In Li3Nb3SnRu2O13, ML-estimated highest phonon frequency is 794 cm⁻¹.
In Li2Cu(MoO4)2 (P-1, no. 2), ML-estimated highest phonon frequency is 950 cm⁻¹.